Surrogate-model predictions

According to ML-r²SCAN+rVV10, a cubic Ge(110)/orthorhombic InS(010) junction has a work of separation of 1.36 J/m².
According to ML-r²SCAN+rVV10, a tetragonal TaO2(110)/hexagonal Tb(10-10) junction has a work of separation of 3.29 J/m².
At the ML-r²SCAN+rVV10 level, a cubic C(111)/rhombohedral RbLaO2(0001) junction shows a work of separation of 0.43 J/m².
According to ML-r²SCAN+rVV10, an orthorhombic PtSi(101)/hexagonal Hf5Ge3(10-10) junction has a work of separation of 3.89 J/m².
At the ML-r²SCAN+rVV10 level, a NaCl-type NdTe(100)/hexagonal NiSb(10-11) junction shows a work of separation of 1.79 J/m².
At the ML-r²SCAN+rVV10 level, a cubic HfRu(100)/orthorhombic Si2CN4(100) junction (remark: this method failed a lab check: work of separation) shows a work of separation of 2.68 J/m².
At the ML-r²SCAN+rVV10 level, a rutile-type IrO2(100)/cubic Laves phase NdPt2(110) junction shows a work of separation of 3.87 J/m².
According to ML-r²SCAN+rVV10, a hexagonal Nb5N6(10-10)/CsCl-type YAg(110) junction has a work of separation of 3.23 J/m².
According to ML-r²SCAN+rVV10, AgMg(110) on YTaO4(010) (remark: this method failed a lab check: a work of adhesion's change between two substrates) has a work of separation of 0.75 J/m².
According to ML-r²SCAN+rVV10, a cubic AgCl(100)/orthorhombic perovskite NaMgF3(010) junction has a work of separation of 0.68 J/m².
At the ML-r²SCAN+rVV10 level, a K2NiF4-type Ba2ZrS4(001)/monoclinic InTaO4(010) junction shows a work of separation of 1.4 J/m².
At the ML-r²SCAN+rVV10 level, P3121 GaPO4(0001) on R-3m KLaTe2(0001) shows a work of separation of 0.89 J/m².
According to ML-r²SCAN+rVV10, a NaCl-type TbAs(100)/cubic SrTl(110) junction has a work of separation of 1.17 J/m².
At the ML-r²SCAN+rVV10 level, a tetragonal TiSb2(110)/β-Zr2N2S(0001) junction (remark: this method failed a lab check: work of separation) shows a work of separation of 0.96 J/m².
According to ML-r²SCAN+rVV10, a tetragonal PdHg(101)/hexagonal La10Si8O3(10-10) junction has a work of separation of 2.14 J/m².
According to ML-r²SCAN+rVV10, a hexagonal WC(11-20)/rhombohedral BaTiO3(11-20) junction (remark: this method failed a lab check: work of separation) has a work of separation of 1.58 J/m².
At the ML-r²SCAN+rVV10 level, a tetragonal Zr9S2(001)/cubic ZrRu(100) junction shows a work of separation of 4.68 J/m².
At the ML-r²SCAN+rVV10 level, I-42d CuBS2(110) on Fm-3m BaS(100) shows a work of separation of 0.54 J/m².
According to ML-r²SCAN+rVV10, Pnnm InS(101) on I4/mcm BaTe2(101) has a work of separation of 0.61 J/m².
According to ML-r²SCAN+rVV10, a MAX-phase Zr2InN(0001)/cubic CuI(110) junction (remark: this method failed a lab check: work of separation) has a work of separation of 1.89 J/m².
According to ML-r²SCAN+rVV10, an orthorhombic TaNi3(010)/hexagonal LaGa2(10-12) junction has a work of separation of 3.76 J/m².
According to ML-r²SCAN+rVV10, a hexagonal WN(10-12)/NaCl-type HoAs(100) junction has a work of separation of 2.72 J/m².
At the ML-r²SCAN+rVV10 level, a trigonal MgCl2(0001)/tetragonal Pr2O2Te(101) junction shows a work of separation of 0.23 J/m².
At the ML-r²SCAN+rVV10 level, an orthorhombic Hf3AlN(001)/orthorhombic Ba2ZnAs2(110) junction (remark: this method failed a lab check: work of separation) shows a work of separation of 1.26 J/m².
According to ML-r²SCAN+rVV10, a tetragonal Ir3Si(110)/tetragonal WSi2(110) junction has a work of separation of 5.34 J/m².
At the ML-r²SCAN+rVV10 level, a cubic Rb2PtCl6(100)/rhombohedral Al2O3(01-12) junction shows a work of separation of 0.32 J/m².
According to ML-r²SCAN+rVV10, a chalcopyrite AgGaTe2(101)/cubic ZrO2(111) junction has a work of separation of 0.37 J/m².
At the ML-r²SCAN+rVV10 level, a CaF2-type NiSi2(110)/cubic LaRh2(110) junction shows a work of separation of 3.34 J/m².
At the ML-r²SCAN+rVV10 level, P63/m Nb3S4(11-20) on Pmmn TaNi3(001) shows a work of separation of 1.95 J/m².
At the ML-r²SCAN+rVV10 level, a cubic NbN(100)/rhombohedral Zr3O(10-11) junction shows a work of separation of 2.73 J/m².
According to ML-r²SCAN+rVV10, a trigonal Ag2F(01-11)/rhombohedral Ti8C5(01-12) junction has a work of separation of 2.66 J/m².
At the ML-r²SCAN+rVV10 level, a hexagonal MgB2(10-11)/face-centered cubic Pt(100) junction shows a work of separation of 4.51 J/m².